Machine-learning estimates for materials that may not exist (not simulated directly):

Compound, Space group, System, Method, Remark, Result
Ba2Pd3CuSi4, P-4m2, -, ML-DFT (r2SCAN), -, ΔHf -0.55 eV per atom
Te0.57Sb0.3Si0.13 glass, -, -, ML-hybrid DFT (HSE06), a learned potential made the glass, predicted Eg (without band tails) 1.44 eV
Na2LaYS4, P2/m, -, "ML-r²SCAN+rVV10, without spin-orbit coupling, averaged at 300 K, over all directions", -, direction-averaged hole mass 1.36 mₑ
Bi2O3, Pbcn, N dopant on an O site, ML-DD-RSH-CAM, further charges may be stable, donor level (+/0) above Ev 1.40 eV
PtGe contact to F-terminated diamond(001), -, -, ML-r²SCAN with HSE06 band edges, this method failed a lab check, electron injection barrier 1.71 eV
Pt3Sn(111) on YAlO3(010) (orthorhombic perovskite structure), -, -, ML-r²SCAN+rVV10 with HSE06 band edges, -, electron injection barrier 4.48 eV
Br4Cl3SeTa3, P32, -, ML-rev-vdW-DF2, -, ΔHf -1.12 eV per atom
SrHfPb, P63mc, "neutral Sr vacancy, Sr-rich", ML-DFT (r2SCAN), -, defect formation energy 1.64 eV
AuNb6Ta5, I4/mmm, -, ML-DFT (r2SCAN), -, predicted E_gap 0.00 eV
"β-Ga1.25Al0.75O3/β-Al1.25In0.5Ga0.25O3 heterostructure, coherently strained to (001)-oriented β-Al0.5Ga1.5O3", -, -, an ML model of a dielectric-dependent hybrid + SOC, this method failed a lab check, conduction band offset (β-Al1.25In0.5Ga0.25O3 relative to β-Al0.75Ga1.25O3) -0.24 eV
Lu3V2Al3, I-4m2, -, ML-DFT (r2SCAN), -, ΔHf -0.28 eV per atom
KNbSe3(010), Cmc21, -, ML-r²SCAN+rVV10, -, E_vac − EF 4.28 eV